Estimates for ideal, clean interfaces

Fm-3m Al(100) on R-3c Zr3O(11-23) / surrogate r2SCAN+rVV10 / separation work 3.04 J m-2